I4/mcm SrS2(112) on I41/amd HfSiO4(101) was studied in ML-r2SCAN+rVV10 with HSE06 band edges, where its valence offset (film less substrate) equals 3.8 eV.